{"compound": "Th12NiTe4Pd3", "space_group": "C2/m", "method": "ML-r²SCAN+rVV10", "bare plasma frequency ω_pl [eV]": 2.23}